1. Ba3MgNb2O9 (P-3m1), Nb and Mg on each other's sites, charge: 0: ML-DFT (r2SCAN) formation energy of a pair of neighbouring anti-site defects 1.58 eV
2. manganese pyrophosphate (C2/m, no. 12): ML-r2SCAN+U conduction-band effective mass 0.48 mₑ
3. potassium auride (Fm-3m, no. 225), K<sub>i</sub> migration, path: the easiest: ML-r2SCAN on a learned potential's paths migration energy ΔE<sub>m</sub> 0.21 eV
4. silver molybdate (C2/c, no. 15): ML-DFT (r2SCAN) (remark: without LO-TO splitting) maximum zone-center phonon frequency (no LO-TO splitting) 849 cm^-1
5. LiTi2PoO (I4mm): ML-r2SCAN+rVV10 (remark: without LO-TO splitting) maximum zone-center phonon frequency (no LO-TO splitting) 514 cm^-1
6. LiFe(IO3)4 (P21/c): ML-r2SCAN+rVV10 B<sub>0</sub> 38.4 GPa
7. glassy Al<sub>0.46</sub>Y<sub>0.31</sub>Si<sub>0.14</sub>B<sub>0.09</sub>O<sub>x</sub>N<sub>y</sub> (N/(N+O) = 0.15): ML-r2SCAN+rVV10 (remark: a learned potential made the glass) Young's modulus (Y) 119 GPa
8. amorphous SiO2/HfO2 with an oxide layer of 75% Ag and 25% Bi: ML-DFT (r2SCAN) (remark: a learned potential made the glass; this method failed a lab check; the HfO2 is largely crystalline) ΔVt -0.912 V